Formula; Space group; Functional; Electronic polarisability [Å³ per formula unit]
Li4K2SbAs; Pmm2; ML-DFT-HSE06; 25.5
ThLiTlSe3; Cmcm; ML-DFT-HSE06; 25.1
magnesium chloride bromide; Pnma; ML-r2SCAN and r2SCAN+rVV10; 6.9
HoYO4; Cm; ML-DFT-HSE06; 9.0
zinc metavanadate; C2/m; ML-DFT-HSE06; 13.3
Pb3Fe3TeO14P2; P321; ML-DFT-HSE06; 39.1
calcium selenate; P2_1/c; ML-DFT-HSE06; 7.1
Er3YS6; P2_1/m; ML-DFT-HSE06; 33.4
In3YO6; R-3; ML-DFT-HSE06; 15.7
Ba5Er8Zn4O21; I4/m; ML-DFT-r2SCAN; 60.5
SnGeS2; R3m; ML-r2SCAN and r2SCAN+rVV10; 17.0
Co10ZnMgS16; F-43m; ML-r2SCAN+U and HSE06; 64.2